Values estimated by a neural network for materials that may not exist (not first-principles results):

When BaZnOS(010) (Cmcm) deposited on Ho₂O₂Se(0001) (P-3m1) is calculated with ML-r²SCAN+rVV10 (remark: this method failed a lab check), the work of separation per unit area is 0.5 J/m².
When Cu₃Sn(001) (Pmmn) deposited on Mg₂Si(110) (Fm-3m) is calculated with ML-r²SCAN+rVV10 (remark: this method failed a lab check), the work of separation per unit area is 1.4 J/m².
When TaSi₂(10-10) (P6₄22) deposited on CdS(111)A (F-43m) is calculated with ML-r²SCAN+rVV10 (remark: this method failed a lab check), the work of separation per unit area is 1.7 J/m².
We ran ML-r²SCAN+rVV10 on CuAlS₂(110) (I-42d) deposited on RbTmS₂(0001) (R-3m) (remark: this method failed a lab check) and found that its work of separation per unit area is 0.2 J/m².
When La₂O₃(0001) (P-3m1) deposited on Bi₂O₂Se(103) (I4/mmm) is calculated with ML-r²SCAN+rVV10 (remark: this method failed a lab check), the work of separation per unit area is 0.9 J/m².
When Pt(100) (Fm-3m) deposited on CdAs₂O₆(10-12) (P-31m) is calculated with ML-r²SCAN+rVV10 (remark: this method failed a lab check), the work of separation per unit area is 1.4 J/m².
We ran ML-r²SCAN+rVV10 on InGaP₂(001) (P-4m2) [zincblende (100)] deposited on BeTe(110) (F-43m) (remark: this method failed a lab check) and found that its work of separation per unit area is 0.6 J/m².
We ran ML-r²SCAN+rVV10 on Ni₂Ge(001) (Pnma) deposited on Sr₂Ru₃O₁₀(100) (C2/m) (remark: this method failed a lab check) and found that its work of separation per unit area is 2.1 J/m².
We ran ML-r²SCAN+rVV10 on MgAg(110) (Pm-3m) deposited on K₂PtCl₆(110) (Fm-3m) (remark: this method failed a lab check) and found that its work of separation per unit area is 1.1 J/m².
When CrB(010) (Cmcm) deposited on Bi₂O₂Se(101) (I4/mmm) is calculated with ML-r²SCAN+rVV10 (remark: this method failed a lab check), the work of separation per unit area is 2.1 J/m².
When Bi₂O₃(10-1) (P2₁/c) deposited on RuP₂(010) (Pnnm) is calculated with ML-r²SCAN+rVV10 (remark: this method failed a lab check), the work of separation per unit area is 0.8 J/m².
We ran ML-r²SCAN+rVV10 on Tc(0001) (P6₃/mmc) deposited on Zr₃O(0001) (R-3c) (remark: this method failed a lab check) and found that its work of separation per unit area is 4.9 J/m².
We ran ML-r²SCAN+rVV10 on RbF(100) (Fm-3m) deposited on Cd₂GeAs₄(001) (Pnma) (remark: this method failed a lab check) and found that its work of separation per unit area is 0.2 J/m².
When Rb₂O(100) (Fm-3m) deposited on BiVO₄(010) (Pbcn) is calculated with ML-r²SCAN+rVV10 (remark: this method failed a lab check), the work of separation per unit area is 0.6 J/m².
We ran ML-r²SCAN+rVV10 on SrAu(010) (Cmcm) deposited on LaYO₃(100) (Pnma) (remark: this method failed a lab check) and found that its work of separation per unit area is 0.9 J/m².
When AuSn(10-11) (P6₃/mmc) deposited on YF₃(010) (Pnma) is calculated with ML-r²SCAN+rVV10 (remark: this method failed a lab check), the work of separation per unit area is 0.3 J/m².
When P-3m1 MgO2H2(0001) on R-3c InF3(10-14) is calculated with ML-r²SCAN+rVV10 (remark: this method failed a lab check), the work of separation per unit area is 0.5 J/m².
When F-43m GaP(110) on Pm-3m BaZrO3(110) is calculated with ML-r²SCAN+rVV10 (remark: this method failed a lab check), the work of separation per unit area is 1.3 J/m².
We ran ML-r²SCAN+rVV10 on RbTbSe₂(10-11) (R-3m) deposited on SrSe(100) (Fm-3m), coincidence cell 2 (remark: this method failed a lab check) and found that its work of separation per unit area is 0.4 J/m².
When Pm-3m SrZrO3(100) on P63/mmc MgMoN2(10-12) is calculated with ML-r²SCAN+rVV10 (remark: this method failed a lab check), the work of separation per unit area is 1.8 J/m².
When YTaO₄(010) (P2/c) deposited on SrN₂O₆(111) (Pa-3) is calculated with ML-r²SCAN+rVV10 (remark: this method failed a lab check), the work of separation per unit area is 0.5 J/m².
When CdCN₂(11-20) (R-3m) deposited on Ca₃V₂O₈(11-2) (C2/m) is calculated with ML-r²SCAN+rVV10 (remark: this method failed a lab check), the work of separation per unit area is 1.0 J/m².
When Sn(101) (I4₁/amd) deposited on La(0001) (P6₃/mmc), coincidence cell 2 is calculated with ML-r²SCAN+rVV10 (remark: this method failed a lab check), the work of separation per unit area is 2.2 J/m².
When Pmn21 Cu2MgSiS4(010) on P63/mmc InSe(0001) is calculated with ML-r²SCAN+rVV10 (remark: this method failed a lab check), the work of separation per unit area is 0.2 J/m².